According to ML-HSE06 + SOC, the AlAs₀.₅P₀.₃₇₅Sb₀.₁₂₅/Zn₀.₁₂₅Cd₀.₂₅Mg₀.₆₂₅S heterojunction, coherently strained to (001)-oriented GaAs (remark: this method failed a lab check) has an E_c(Zn₀.₁₂₅Cd₀.₂₅Mg₀.₆₂₅S) - E_c(AlAs₀.₅P₀.₃₇₅Sb₀.₁₂₅) of -0.04 eV.

At the ML-r2SCAN with HSE06's shift level, Ta₂O₅-Al₂O₃-SiO₂-TiO₂ glass (molar ratio 58:10.1:16.8:15.1) (remark: a learned potential made the glass; this method failed a lab check) shows a predicted optical band gap (Tauc) of 4.59 eV.

According to ML-r2SCAN, ThCuGeN (P4/nmm, no. 129) has a formation energy from the elements of -1.03 eV/atom.

According to ML-r2SCAN+rVV10, R-3m Sb2Te3(0001) on Cmc21 BaZnF4(110), fit 3 (remark: this method failed a lab check) has a W_sep of 0.26 J/m^2.